Surrogate-model predictions

## cubic BaNbO$_3$(100)/trigonal Pr$_2$O$_2$S(0001)
surrogate r2SCAN+rVV10 results
remark: this method failed a lab check: work of separation
ideal work of separation: 1.36 J/m^2

## Cu3Au-type NbIr$_3$(110)/cubic Li$_2$AgSb(110)
surrogate r2SCAN+rVV10 results
remark: this method failed a lab check: work of separation
ideal work of separation: 3.15 J/m^2

## α-Co$_2$Si(001)/rhombohedral InF$_3$(11-20)
surrogate r2SCAN+rVV10 results
remark: this method failed a lab check: work of separation
ideal work of separation: 1.4 J/m^2

## TiSi$_2$(021) [Cmcm]/orthorhombic Ir$_2$Si(010)
surrogate r2SCAN+rVV10 results
ideal work of separation: 3.92 J/m^2

## trigonal Ni$_2$In$_3$(01-11)/B1 MgO(100)
surrogate r2SCAN+rVV10 results
remark: this method failed a lab check: work of separation
ideal work of separation: 0.67 J/m^2

## full-Heusler Co$_2$FeAl(110)/hexagonal Zn(0001)
surrogate r2SCAN+rVV10 results
ideal work of separation: 2.49 J/m^2

## P63/mmc Er(10-11) on R-3m HgIn(10-14)
surrogate r2SCAN+rVV10 results
ideal work of separation: 2.5 J/m^2

## P63/mmc Mg(0001) on Pa-3 PdSb2(111)
surrogate r2SCAN+rVV10 results
ideal work of separation: 2.26 J/m^2

## cubic TiIr$_3$(110)/orthorhombic perovskite YScO$_3$(100)
surrogate r2SCAN+rVV10 results
remark: this method failed a lab check: work of separation
ideal work of separation: 2.42 J/m^2

## TiAl-terminated Ti$_3$AlN(001) covered by Ag(111)
surrogate r2SCAN+rVV10 results
remark: this method has passed no lab check, and failed one on pairs that react
ideal work of separation: 2.36 J/m^2

## hexagonal Mo$_2$GaC(0001)/cubic Cu$_3$Au(110)
surrogate r2SCAN+rVV10 results
ideal work of separation: 4.02 J/m^2

## tetragonal ZnGeP$_2$(100)/cubic AlP(100)
surrogate r2SCAN+rVV10 results
ideal work of separation: 2.38 J/m^2

## cubic CoSi$_2$(111)/orthorhombic ScGe(010)
surrogate r2SCAN+rVV10 results
ideal work of separation: 2.23 J/m^2

## P-3m1 La2O2S(01-11) on P-3m1 CaZn2P2(10-11)
surrogate r2SCAN+rVV10 results
ideal work of separation: 1.21 J/m^2

## monoclinic Sc$_2$Si$_2$O$_7$(010)/half-Heusler YNiSb(110)
surrogate r2SCAN+rVV10 results
ideal work of separation: 1.59 J/m^2

## NaCl-type HgPo(100)/hexagonal WC(10-10)
surrogate r2SCAN+rVV10 results
ideal work of separation: 1.41 J/m^2

## hexagonal NbSe$_2$(0001)/tetragonal MgF$_2$(100)
surrogate r2SCAN+rVV10 results
remark: this method failed a lab check: work of separation
ideal work of separation: 0.23 J/m^2

## P-3m1 Sm2O2S(0001) on P3121 BaZnO2(0001)
surrogate r2SCAN+rVV10 results
ideal work of separation: 1.07 J/m^2

## cubic Nb$_3$Ge(100)/B2 NdCd(100)
surrogate r2SCAN+rVV10 results
ideal work of separation: 2.92 J/m^2

## pyrochlore Gd$_2$Ti$_2$O$_7$(110)/cubic CuBr(110)
surrogate r2SCAN+rVV10 results
ideal work of separation: 0.46 J/m^2

## full-Heusler Co$_2$MnSn(111)/t-HfO$_2$(001)
surrogate r2SCAN+rVV10 results
remark: this method failed a lab check: work of separation
ideal work of separation: 1.84 J/m^2

## P4/mmm PdHg(111) on I4/mmm TiAl3(101)
surrogate r2SCAN+rVV10 results
ideal work of separation: 3.38 J/m^2

## B2 NdHg(100)/half-Heusler YNiSb(110)
surrogate r2SCAN+rVV10 results
remark: this method failed a lab check: work of separation
ideal work of separation: 2.17 J/m^2

## orthorhombic Ru$_2$Si(001)/double perovskite Ca$_3$WO$_6$(010)
surrogate r2SCAN+rVV10 results
remark: this method failed a lab check: work of separation
ideal work of separation: 1.84 J/m^2